# Approximate values from a learned model for materials that may not exist

According to ML-r2SCAN, triclinic K$_3$Li$_3$HgPbF$_{14}$ [P1] has a shear modulus G of 12.9 GPa. At the ML-r2SCAN level, the (21-1) surface of NiRhPd [Cm] shows a vacuum work function of 4.92 eV.